# Approximate values from a learned model for known or invented materials

monolayer α-In2Se3 (octahedral In down) on Y(0001) / ML-r2SCAN+rVV10 / unrelaxed work of separation 6.1 J/m²